Estimates from a network trained on simulations for real and hypothetical materials (not calculations):

orthorhombic iron yttrium iridium oxide (FeY2IrO8) (Cmmm), at 300 K by ML-r2SCAN+U => κ_L (isotopically pure) 6.0 W/(m K)
cubic Ca3PBr3 (I4_132), at 300 K by ML-r2SCAN+rVV10 => κ_L (isotopically pure) 1.80 W/(m K)
monoclinic K3EuP2O8 (P2_1/m), at 300 K by ML-DFT-r2SCAN => κ_L (isotopically pure) 1.19 W/(m K)
monoclinic Ge2SeS2 (Cc), at 300 K by ML-r2SCAN+rVV10 => κ_L (isotopically pure) 0.76 W/(m K)
Pb2NpO5 (P21/c), at 300 K by ML-r2SCAN+U => κ_L (isotopically pure) 1.46 W/(m K)
Mg2(PO4)Cl (Pbcm), at 300 K by ML-DFT-r2SCAN => κ_L (isotopically pure) 5.6 W/(m K)
monoclinic Cu4Mg2Ba3Ge3Se10 (C2/m) by ML-r2SCAN+rVV10 => isotopically pure average lattice thermal conductivity at 300 K (r2SCAN, BTE) 0.65 W/(m K)
tetragonal calcium lanthanum aluminum oxide (CaLaAlO4) (I4mm), at 300 K by ML-DFT-r2SCAN => κ_L (isotopically pure) 6.8 W/(m K)
triclinic ordered Cs2ZnSi0.5Ge0.5Te4 (P-1) by ML-r2SCAN+rVV10 => isotopically pure average lattice thermal conductivity at 300 K (r2SCAN, BTE) 0.276 W/(m K)
tetragonal ordered Ag3Ta0.5Nb0.5S4 (P-4m2) by ML-DFT-r2SCAN => isotopically pure average lattice thermal conductivity at 300 K (r2SCAN, BTE) 1.56 W/(m K)
CaPt2 (C2/m), at 300 K by ML-DFT-r2SCAN => κ_L (isotopically pure) 3.4 W/(m K)
tetragonal calcium iridium niobium oxide (Ca2IrNbO6) (I4/m), at 300 K by ML-DFT-r2SCAN => κ_L (isotopically pure) 6.0 W/(m K)
TlFeP3O9 (P1), at 300 K by ML-r2SCAN+U => κ_L (isotopically pure) 1.13 W/(m K)
orthorhombic CoFeTaHfAs2 (Pmn2_1), temperature: 300 by ML-DFT-r2SCAN => isotopically pure average lattice thermal conductivity at 300 K (r2SCAN, BTE) 15.3 W/(m K)
orthorhombic strontium ruthenium telluride (SrRu2Te5) (Pca2_1), temperature: 300 by ML-DFT-r2SCAN => isotopically pure average lattice thermal conductivity at 300 K (r2SCAN, BTE) 1.46 W/(m K)
orthorhombic francium barium antimonide (FrBaSb) (Pnma) by ML-DFT-r2SCAN => isotopically pure average lattice thermal conductivity at 300 K (r2SCAN, BTE) 0.52 W/(m K)